Estimates for ideal, clean interfaces

1. Fd-3m YIr2(111) on P63/mmc ZrNi3(0001): ML-estimated r2SCAN+rVV10 interface separation energy 4.29 J/m²
2. trigonal SrZn2P2(10-11) on top of orthorhombic AlGaN2(010) [wurtzite (10-10)]: ML-estimated r2SCAN+rVV10 interface separation energy 1.14 J/m²
3. tetragonal HfSiS(001) on top of cubic SrTiO3(100): ML-estimated r2SCAN+rVV10 (remark: this method failed a lab check: work of separation) interface separation energy 0.5 J/m²
4. hexagonal SrAg5(0001) on top of rhombohedral As(0001): ML-estimated r2SCAN+rVV10 interface separation energy 0.97 J/m²